# Predictions of a model fitted to DFT for materials that may not exist

ML-DFT (r2SCAN) gives BaCdZnF<sub>6</sub> (P-31c, No. 163) a clamped-ion dielectric permittivity ε(∞) of 2.2. ML-hybrid DFT (HSE06) predicts that Li<sub>6</sub>SiBiO<sub>8</sub> (Pbcm, No. 57) has a clamped-ion dielectric permittivity ε(∞) of 3.2. ML-DFT (r2SCAN) predicts that Nb<sub>5</sub>Sb<sub>7</sub>O<sub>30</sub> (P2, No. 3) has an ε<sub>∞</sub> (r2SCAN) of 4.4. ML-hybrid DFT (HSE06) predicts that CsAlBr<sub>4</sub> (Cmc2<sub>1</sub>, No. 36) has a clamped-ion dielectric permittivity ε(∞) of 2.8.